These calculated values have been blurred a little, so none is exact

Calculations on a substitutional Ga dopant adjacent to a lattice vacancy (Ga_Ge–V_Ge) in diamond-cubic Ge [Fd-3m] with approximate HSE06 yield a pairing energy for (Ga_Ge-V_Ge)′′′ formed from Ga_Ge′ + V_Ge′′ (> 0 is attractive) of -0.1 eV.
With approximate r2SCAN, we obtain for Ar diffusing interstitially in zinc-blende GaSb (charge state 0) a migration barrier for 3D percolation of 1.09 eV.
With approximate HSE06, we obtain for C diffusing interstitially in rhombohedral LiTaO₃ (charge state +4) (remark: In r2SCAN a form with the displaced host atom further from the guest, or the host further rearranged, lies up to 0.2 eV below the lowest compact form) a migration barrier for 3D percolation of 1.59 eV.
Calculations on a substitutional Mg impurity at the Zr site adjacent to a substitutional Ti impurity at the Zr site (Mg_Zr–Ti_Zr) in baddeleyite (ZrO₂) with approximate HSE06 yield a pairing energy for (Mg_Zr-Ti_Zr)× formed from Mg_Zr× + Ti_Zr× (> 0 is attractive) of 0.18 eV.